Crystal, Method, Remark, Valence band offset (PbHf0.75Ti0.25O3 relative to SrHf0.75Sn0.25O3) [eV]
PbHf0.75Ti0.25O3/SrHf0.75Sn0.25O3 on Ba0.5Pb0.5TiO3(001), an ML model of a dielectric-dependent hybrid + spin-orbit coupling, this method failed a lab check, 1.45